Surrogate-model predictions (not simulated directly)

ML-DFT (r2SCAN) run on FeMoAl (Cmcm) finished: interband ε2 (5 eV) = 10
ML-DFT (r2SCAN) run on Y4ZnHf12 (Im-3m) finished: interband ε2 (5 eV) = 6.7
ML-DFT (r2SCAN) run on Y30GeSb14P7S7 (P-3m1) finished: interband ε2 (5 eV) = 9
ML-DFT (r2SCAN) run on Sc6Re7Al16 (Fm-3m) finished: interband ε2 (5 eV) = 8.4
ML-DFT (r2SCAN) run on SrAg2GaCo (I4mm) finished: interband ε2 (5 eV) = 4.1
ML-DFT (r2SCAN) run on Sc6InBi (P4/mmm) finished: interband ε2 (5 eV) = 7.9
ML-DFT (r2SCAN) run on NbTi4Ir5 (P4/mmm) finished: interband ε2 (5 eV) = 15
ML-DFT (r2SCAN) run on Mg6CoN2 (P-3m1) finished: interband ε2 (5 eV) = 4.4
ML-DFT (r2SCAN) run on Sc3SbN (I4/mcm) finished: interband ε2 (5 eV) = 9
ML-DFT (r2SCAN) run on V9Ga7FePd5Rh42 (R3m) finished: interband ε2 (5 eV) = 6.6
ML-DFT (r2SCAN) run on Sr3Ca3GaAu12 (Pm-3) finished: interband ε2 (5 eV) = 4.9
ML-r2SCAN+rVV10 run on Y4SbAs2P (P2/m) finished: interband ε2 (5 eV) = 9
ML-DFT (r2SCAN) run on Hg2NiGa (I-4m2) finished: interband ε2 (5 eV) = 5.1
ML-DFT (r2SCAN) run on La4Sc2Ru3Pt3C3 (Fmm2) finished: interband ε2 (5 eV) = 8.5
ML-DFT (r2SCAN) run on Ni2AgSi9 (P4/mmm) finished: interband ε2 (5 eV) = 10
ML-DFT (r2SCAN) run on AgSb2PtO6 (R3) finished: interband ε2 (5 eV) = 4.3
ML-DFT (r2SCAN) run on LaCoCuN (P4/nmm) finished: interband ε2 (5 eV) = 6.1
ML-DFT (r2SCAN) run on Sc2NiRhCu2Al2 (P-4m2) finished: interband ε2 (5 eV) = 10
ML-DFT (r2SCAN) run on Sc4RhIn (F-43m) finished: interband ε2 (5 eV) = 7.7
ML-DFT (r2SCAN) run on Y3RhGa3Zn2 (P-62m) finished: interband ε2 (5 eV) = 8.4
ML-DFT (r2SCAN) run on Cu3IrBi (Cmcm) finished: interband ε2 (5 eV) = 8.4
ML-DFT (r2SCAN) run on SmRuAsO (P4/nmm) finished: interband ε2 (5 eV) = 5.9
ML-DFT (r2SCAN) run on Sr7Fe2Zn2 (Cmmm) finished: interband ε2 (5 eV) = 2.3
ML-DFT (r2SCAN) run on MgZr2Be (P4/mmm) finished: interband ε2 (5 eV) = 6.2
ML-DFT (r2SCAN) run on Pd5La2In (I4/mmm) finished: interband ε2 (5 eV) = 9
ML-DFT (r2SCAN) run on Ca10Ga4Sn4Au (Pm) finished: interband ε2 (5 eV) = 5.7
ML-DFT (r2SCAN) run on Mg2In3Ga4 (P-1) finished: interband ε2 (5 eV) = 1.9
ML-DFT (r2SCAN) run on HfRu5Ga3 (P63/mcm) finished: interband ε2 (5 eV) = 10
ML-DFT (r2SCAN) run on CrW3Mo4 (Pmmm) finished: interband ε2 (5 eV) = 22
ML-DFT (r2SCAN) run on ZrSi3 (Immm) finished: interband ε2 (5 eV) = 14
ML-DFT (r2SCAN) run on Ca8Ga3As16Ir9Pd2 (P-42m) finished: interband ε2 (5 eV) = 9
ML-DFT (r2SCAN) run on Sr2RhPt (Amm2) finished: interband ε2 (5 eV) = 4.7